Estimates, from a fitted model

# ML-estimated heat conductivity [W/(m K)]; ML-estimated bulk modulus [GPa]; ML-estimated Debye temperature Θ_D [kelvin]; ML-estimated mean atomic volume [Å³]
GaGeS3 2.54 40 253 21.2
I3Ir 2.01 23 127 32.2
Cd0.88Mn0.12Te 1.72 40 153 32.9
Bi2FeS5Se3Sn4 0.65 42 203 24.6
Fm-3m AgSe2Y 1.00 54 218 24.7
B3Cu4GdO10 2.76 100 447 10.69
PPdSc 5.4 140 393 15.69
I3K2Na 1.10 13 138 40.2